NbTiCaLiSe3O3 [Cc] was studied in ML-hybrid DFT (HSE06), where its predicted minimum direct energy gap equals 1.54 eV.
Within ML-DFT (r2SCAN), Ni3Ge2 [Pnma] is found to have a Debye temperature of 431 K.
Within ML-DFT (r2SCAN), Ag3InH6 [R-3c] is found to have a density of states effective mass of holes of 1.95 m₀.
Within ML-DFT (r2SCAN), Hf12In3Sb [Pmmm] is found to have a density of electronic states at εF of 0.92 per eV per atom.